Learned estimates of DFT results.

With ML-r2SCAN, we obtain for the MgPt–a-Al2O3 interface, with 7 interfacial O atoms per nm² (remark: a learned potential made the glass) an unrelaxed interfacial separation energy per unit area of 3.29 J m-2. With ML-r2SCAN, we obtain for monoclinic TlTaS4 [C2/c, monoclinic] an electronic part of the relative permittivity (ε_el) of 7.44. With ML-PBEsol, we obtain for a (110)-oriented surface of tetragonal ThZr6Pa3Au2 [P4mm, tetragonal] a surface energy per unit area of 1.66 J m-2. With ML-HSE06 + spin-orbit coupling, we obtain for the Hg0.3125Mg0.6875S0.625Te0.375/Al0.25Ga0.75As0.3125Sb0.6875 interface, strained to GaSb (001) (remark: this method failed a lab check) a valence-band edge of Hg0.3125Mg0.6875S0.625Te0.375 above that of Al0.25Ga0.75As0.3125Sb0.6875 of -1.13 eV.